Estimated by a model fitted to DFT

[ML-predicted r2SCAN+rVV10] P63/mmc V2AlC(0001) on P312 SrGeTeO6(0001) (remark: this method failed a lab check: work of separation): work of separation = 0.5 J/m²